Estimated by a model fitted to DFT

Pm-3m PdCu3(110) on P42/mnm SnO2(101) was studied in ML-estimated r2SCAN+rVV10 (remark: this method failed a lab check: work of separation), where its interfacial work of separation equals 1.89 J/m2.
a TaSi2 (10-11) (P6422)/AlF3 (01-12) (R-3c) junction was studied in ML-estimated r2SCAN+rVV10 (remark: this method failed a lab check: work of separation), where its interfacial work of separation equals 0.52 J/m2.
Within ML-estimated r2SCAN+rVV10, Ir(001) on PbO(001) (litharge structure) (remark: this method failed a lab check: a work of adhesion's change between two substrates) is found to have an interfacial work of separation of 1.3 J/m2.
a TiB2 (10-11) (P6/mmm)/TiSi2 (001) (Fddd) junction was studied in ML-estimated r2SCAN+rVV10, where its interfacial work of separation equals 3.46 J/m2.